Rough figures, taken from calculations and perturbed at random

According to approximate HSE06, a vacant aluminum site beside carbon substituting for nitrogen in wurtzite AlN [P63mc] (remark: C_N–v_Al(+3) can rearrange into a lower defect; C_N–v_Al(+3) may not be converged; C_N–v_Al(+2) can rearrange into a lower defect; C_N–v_Al(+2) may not be converged; C_N–v_Al can rearrange into a lower defect) has a (+3/+2) level measured from the valence band maximum of 0.96 eV.
At the approximate HSE06 level, an O interstitial beside an O atom at an interstitial site in hexagonal La2O3 [P-3m1] shows a E(-2/-4) − E_VBM of 2.03 eV.
At the approximate HSE06 level, Be on Ga's site next to Fe on Ga's site in monoclinic Ga2O3 shows a transition level above valence band (-1/-2) of 3.75 eV.
According to approximate HSE06, a complex of an Al_Si substitution and a B_Si substitution in diamond cubic Si (remark: Al_Si–B_Si(0) may not be converged) has a 0/-1 ionization level above the VBM of -0.3 eV.
According to approximate HSE06, Zn on the Ga site beside Cd at a Ga site in wurtzite GaN has a position of the 0/-1 level above the VBM of 0.2 eV.
At the approximate HSE06 level, the F_O-H_i complex in bixbyite Sc2O3 shows a transition level above valence band (+2/0) of 3.24 eV.
According to approximate HSE06, the first-neighbour pair formed by one Y atom in place of a host Hf atom and one C atom in place of a host O atom in monoclinic HfO2 has a 0/-2 level relative to the VBM of 3.4 eV.
At the approximate HSE06 level, the nearest-neighbour configuration of a single P atom replacing Si and the P_Si substitutional defect in SiGe, ordered as zinc blende (the real alloy is random) (remark: P_Si–P_Si(0) can rearrange into a lower defect; P_Si–P_Si can rearrange into a lower defect; at or just beyond a band edge in HSE06) shows a ε(+1/0) − E_V of 1.35 eV.
At the approximate HSE06 level, N occupying one O site immediately neighbouring one Cl atom in place of a host O atom in wurtzite ZnO [P63mc] shows a transition level above valence band (+1/0) of 0.97 eV.
At the approximate HSE06 level, La on Zr's site next to a vacancy of O in zircon, ZrSiO4 shows a ε(+2/+1) − E_V of 0.35 eV.
According to approximate HSE06, Zr at a Si site next to a vacancy on the Si site in α-quartz SiO2 (remark: Zr_Si–v_Si can rearrange into a lower defect) has a thermodynamic 0/-1 level above the valence band of 2.99 eV.
According to approximate HSE06, Ge on Si's site in β-Si3N4 has an energy of the 0/-2 transition above the valence band top of 4.98 eV.
According to approximate HSE06, a nearest-neighbor pair of an yttrium atom occupying a hafnium site and substitutional nitrogen on the oxygen sublattice in HfZrO4 [Pc] (an ordered alloy) has a transition level above valence band (+3/+2) of 0.93 eV.
At the approximate HSE06 level, a nearest-neighbor pair of substitutional phosphorus on the silicon sublattice and fluorine in place of one oxygen atom in orthorhombic Si2N2O shows a +2/+1 charge-state transition energy above the VBM of 2.07 eV.
At the approximate HSE06 level, a complex of gallium replacing a germanium atom and a vacant germanium site in germanium shows a ε(0/-1) referenced to the valence band edge of 0.2 eV.
According to approximate HSE06, a complex of Ga replacing an As atom and Mg substituting for Ga in ZB GaAs has a E(+3/0) − E_VBM of 0.75 eV.